Predictions of a model fitted to DFT for materials that may not exist.

Formula; Space group; Method; nc(589 nm)
Cs₄TeS; #123; ML-r²SCAN+rVV10 shifted to the HSE06 gap; 2.0
CuS₂O₇; #145; ML-r²SCAN+rVV10 shifted to the HSE06 gap; 1.7
potassium hydrogen pyrosulfate; #5; ML-r²SCAN shifted to the HSE06 gap; 1.5
SbHCl₆; #2; ML-r²SCAN shifted to the HSE06 gap with spin–orbit coupling; 1.9
MgNb2O6; Pbcn; ML-r²SCAN+U shifted to the HSE06 gap; 2.2
AgYS₂; #166; ML-r²SCAN+rVV10 shifted to the HSE06 gap; 2.5
calcium molybdenum oxide; #60; ML-r²SCAN shifted to the HSE06 gap; 2.1
Fr₆P₁₄Pd₃Pt₆S₆; #156; ML-r²SCAN+rVV10 shifted to the HSE06 gap; 3.2
CrAgSbAuO₆; #2; ML-r²SCAN shifted to the HSE06 gap; 2.4
HfZnN₂; #122; ML-r²SCAN shifted to the HSE06 gap; 2.5
PaSe₂O₈F; #164; ML-r²SCAN shifted to the HSE06 gap; 1.8
HfNCl₂; #12; ML-r²SCAN+U+rVV10 shifted to the HSE06 gap; 2.1
Ca₃K₂I₈; #12; ML-r²SCAN+rVV10 shifted to the HSE06 gap; 1.8
Li₅NCl₂; #71; ML-r²SCAN shifted to the HSE06 gap; 1.8
HgLiI₃; #36; ML-r²SCAN+rVV10 shifted to the HSE06 gap; 2.5
InScBa₂Te₅; #36; ML-r²SCAN+rVV10 shifted to the HSE06 gap; 3.3
calcium indium oxide; #62; ML-r²SCAN shifted to the HSE06 gap; 2.0
Sc₂NaRbSe₄; #160; ML-r²SCAN shifted to the HSE06 gap; 2.5
FePtLaO6; P42nm; ML-r²SCAN+U shifted to the HSE06 gap; 2.2
BeAtI; #8; ML-r²SCAN+rVV10 shifted to the HSE06 gap; 2.1
LaNaSe2; Imma; ML-r²SCAN shifted to the HSE06 gap; 2.5
Zr₄Li₄Cs₄I₃Br₂₁; #160; ML-r²SCAN+rVV10 shifted to the HSE06 gap; 2.0
K2Tl2TiTe4; C222; ML-r²SCAN+rVV10 shifted to the HSE06 gap; 3.4